Surrogate-model predictions

estimated r2SCAN+rVV10 run on Fm-3m CaTe(100) on R-3m AgScO2(01-12) finished: ideal work of separation = 0.72 J m-2
estimated r2SCAN+rVV10 run on LaS(100)/RuP2(101) interface (remark: this method failed a lab check: work of separation) finished: ideal work of separation = 2.33 J m-2
estimated r2SCAN+rVV10 run on ScAs(100)/ZrW2(110) interface finished: ideal work of separation = 2.7 J m-2
estimated r2SCAN+rVV10 run on Pb(001)/tetragonal zirconia-type ZrO2(101) stack (remark: this method failed a lab check: a work of adhesion's change between two substrates) finished: ideal work of separation = 0.41 J m-2
estimated r2SCAN+rVV10 run on IrO2(101)/Ir(111) interface finished: ideal work of separation = 2.75 J m-2
estimated r2SCAN+rVV10 run on In(101)/PrN(100) interface (remark: this method failed a lab check: work of separation) finished: ideal work of separation = 0.86 J m-2
estimated r2SCAN+rVV10 run on Zr5Al3C(10-10)/PrMg(100) interface finished: ideal work of separation = 2.24 J m-2
estimated r2SCAN+rVV10 run on I41md NbAs(001) on R-3c Al2O3(01-12) (remark: this method failed a lab check: work of separation) finished: ideal work of separation = 2.36 J m-2
estimated r2SCAN+rVV10 run on Nb4O5(101)/Cd(0001) interface finished: ideal work of separation = 1.25 J m-2
estimated r2SCAN+rVV10 run on Co2FeAl(100)/NiSb2(010) interface finished: ideal work of separation = 2.82 J m-2
estimated r2SCAN+rVV10 run on P6/mmm SrPd5(10-10) on Pm-3m TiTc(110) finished: ideal work of separation = 4.28 J m-2
estimated r2SCAN+rVV10 run on HfGe2(010)/PtAs2(100) interface (remark: this method failed a lab check: work of separation) finished: ideal work of separation = 2.33 J m-2
estimated r2SCAN+rVV10 run on ScTaO4(110)/Na2S5(001) interface finished: ideal work of separation = 0.61 J m-2
estimated r2SCAN+rVV10 run on Ca(111)/Al-terminated AlB2(0001) stack (remark: this method has passed no lab check, and failed one on pairs that react) finished: ideal work of separation = 1.53 J m-2
estimated r2SCAN+rVV10 run on K3OI(100)/RbSmO2(10-14) interface finished: ideal work of separation = 0.86 J m-2
estimated r2SCAN+rVV10 run on K(110)/brookite-type TiO2(001) stack (remark: this method failed a lab check: a work of adhesion's change between two substrates) finished: ideal work of separation = 1.01 J m-2